Compound  Symmetry  System  Functional  Remark  Result
ScPd3 in contact with CdZnTe2(001)  -  -  ML-r²SCAN with HSE06 band edges  this method failed a lab check  hole barrier 0.85 eV
K3Na2Sr3Ta4Mo4O24  No. 215  -  ML-r²SCAN  -  volume 12.3 Å³ per atom
Ta8Nb6V2Zn5Ir2  No. 12  -  ML-r²SCAN  -  unscreened plasma energy of free electrons 2.88 eV
Co20Be3B6  Fm-3m  -  ML-r²SCAN  -  magnetisation 1.087 T
Cs3Na2LiTeO6  No. 9  -  ML-r²SCAN  -  elastic constant (C44) 17.1 GPa
BaY2ZnTe5  I4/mcm  -  ML-r²SCAN  -  predicted band gap with spin-orbit coupling 0.50 eV
CsBeAlTe3  No. 63  -  ML-r²SCAN+rVV10 shifted to the HSE06 gap  -  refractive index at 589 nm (along c) 2.76
Na4V2S2O11  No. 194  -  ML-HSE  -  electronic polarisability 21.9 Å³ per formula unit
BaSeO3  No. 62  -  ML-r²SCAN shifted to the HSE06 gap  -  onset of direct absorption at 1 per μm 5.60 eV
CsNaCaTa2O5F4  No. 156  -  ML-r²SCAN  -  longitudinal sound speed 4.58 km/s
Pnma GdGaO3(110) on Pm-3m RbAu(110)  -  -  ML-r²SCAN+rVV10  -  interface dipole 1.37 eV
Hf3BiPt2MgAl2  P-62m  -  ML-r²SCAN  -  hydrostatic bulk modulus 129 GPa
Co in contact with GaN(0001)  -  -  ML-r²SCAN with HSE06 band edges  this method failed a lab check  hole barrier 1.82 eV
Al3(PO4)2  No. 14  neutral vacant P site, P-rich  ML-r²SCAN+U  -  unrelaxed formation energy 11.3 eV
Nb2CoAs  No. 11  -  ML-r²SCAN  -  transverse sound speed 3.42 km/s
LiCuI2  No. 122  -  ML-r²SCAN+rVV10 shifted to the HSE06 gap  -  refractive index at 589 nm (along c) 2.08
AuCrGeSe3  Cmcm  -  ML-HSE  -  predicted band gap with spin-orbit coupling 0.75 eV
Mn2Ni9In  No. 123  -  ML-r²SCAN  -  highest plasma frequency 5.02 eV
C5H6BiClN4O6  No. 2  -  ML-r²SCAN  -  r2SCAN gap without the coupling 3.55 eV
Zn2Ni12Sn2Pt  No. 123  -  ML-r²SCAN  -  wavelength (dip in reflectance) 487 nm
Ba2GdInS5  No. 36  -  ML-r²SCAN+rVV10 and r²SCAN  -  largest clamped film e31f 0.272 C/m²
Tl2PtBr4  No. 123  -  ML-r²SCAN+rVV10  -  electron density of states mass 0.85 m_e
SrZn15S16  No. 156  -  ML-r²SCAN  -  Young's modulus 84 GPa
La2MgIrP2O2  P-4m2  -  ML-r²SCAN  -  lowest plasma frequency 0.14 eV